Q: What does ML-r2SCAN+rVV10 give for amorphous La0.71Nb0.29O1.79 (remark: a learned potential made the glass)?
A: The Young modulus is 79 GPa.